Machine-learning estimates, not calculations

Compound; Functional; Remark; Work of interfacial separation [J/m^2]
I4/mmm In(001) on P-3m1 SrZn2As2(10-11); ML-predicted r²SCAN+rVV10; this method failed a lab check: work of separation; 0.65